formula & symmetry & system & method & remark & transition level above valence band (+1/0) [eV] \\
\hline
Gd$_3$ScO$_6$ & R$\bar{3}$, no. 148 & O monovacancy & ML-HSE & further charges may be stable & 4.14 \\
ZnBeGe$_2$N$_4$ & Pc, no. 7 & Co atom occupying a Zn lattice site & ML-HSE & further charges may be stable & 0.73 \\
Al$_7$SiSb$_2$P$_5$ & P3m1, no. 156 & P monovacancy & ML-r2SCAN with HSE06 band edges & further charges may be stable & 0.63 \\
lead selenide & Fm$\bar{3}$m, no. 225 & Tl atom occupying a Pb lattice site & ML-HSE & further charges may be stable & 0.04 \\
Mg$_2$VN$_3$ & Cmc2$_1$, no. 36 & C atom occupying a N lattice site & ML-HSE & further charges may be stable & 0.55 \\
ZnGaAsS & R3m, no. 160 & F atom occupying a S lattice site & ML-HSE & further charges may be stable & 1.32 \\
KPrSnSe$_3$ & P3m1, no. 156 & Se-on-Sn antisite defect & ML-HSE & further charges may be stable; 4f levels left out & 0.24 \\
TlRe$_3$Se$_4$Cl$_2$ & P$\bar{1}$, no. 2 & Cl monovacancy & ML-DD-RSH-CAM & further charges may be stable & 1.41 \\